Machine-learning estimates, not calculations

Task: estimate the ML-estimated HSE result for a defect pair of Si-site vanadium and Si-site Ta in β-SiC.
Answer: E_bind for (Ta_Si–vanadium_Si) (q = 0) formed from Ta_Si (q = +1) + vanadium_Si (q = -1) (positive means attraction) 0.73 eV